Estimates, from a fitted model

# ML-estimated thermal conductivity [W/(m K)]; ML-estimated Young's modulus [GPa]
Tl9YS6 | 0.55, 29.4
Er0.25Gd0.75TlW2O8 | 1.9, 101
Gd2In5 | 27, 75
TbCd4Co3O10 | 2.5, 153
Eu2S3O12 | 3.9, 67
Y3Al5Se12 | 1.6, 64
KSbTe2 | 0.80, 33.5
Y2Zr2O7 (yttrium zirconate) | 2.2, 233
GaOCl (gallium oxychloride) | 6.4, 53
Mg7P6O20 | 5.1, 139
Yb0.4Lu0.6H1.96N0.02 (Fm-3m, cubic) | 28, 107
KHf3BrCl12 | 0.9, 19.1
Cs2LiCl3 | 0.62, 22.5
Ca2CdZrO6 | 2.7, 161
BaCS3 | 1.1, 29.0
SrSe0.95O0.05 | 5.2, 72
CrGeS3 | 3.6, 62
Mg3SnSe | 2.1, 61
Ti2Ni0.9Pt0.1P2 | 5.9, 243
YbSi2Sb2 | 6.7, 83
Li5BS4 | 3.0, 44.7
KRuP | 12, 49.4
Gd1.61Y0.39O3 | 4.5, 159
CdFeSnS4 | 1.7, 61